Q: What does ML-r²SCAN+rVV10 give for Pm-3m LaPd3(100) on R-3m SrZrN2(10-14) (remark: this method failed a lab check)?
A: The work of interfacial separation is 1.99 J/m^2.